These calculated values have been blurred a little, so none is exact

Calculations on W at a site normally held by Hf in the first coordination shell of interstitial H in monoclinic HfO2 [P21/c] with approximate HSE06 yield a transition level for 0/-1 relative to the VBM of 4.57 eV.

With approximate HSE06, we obtain for Zn on the Al sublattice directly beside Ti occupying one Al site in alpha-Al2O3 a +1/0 thermodynamic level (from VBM) of 1.2 eV.